ML estimates (not calculations).

two-layer CdAlF<sub>4</sub> slab / ML-r2SCAN+rVV10 (remark: this method failed a lab check) / work of separation: 0.358 J/m²
two-layer CuBiP<sub>2</sub>S<sub>6</sub> slab / ML-r2SCAN+rVV10 (remark: this method failed a lab check) / work of separation: 0.266 J/m²